Neural-network predictions for real and hypothetical materials (not calculations)

When Cd5FO12V3 in P6_3/m is calculated with ML-r²SCAN + spin-orbit coupling, the r2SCAN band gap with spin-orbit coupling is 3.4 eV.